Estimated by a model fitted to DFT

surrogate HSE06 gives Li at an interstitial site and a single N interstitial side by side in hexagonal BN a fixed-charge binding energy for Li_i(+1) + N_i(-3) → Li_i–N_i(-2) of 4.5 eV.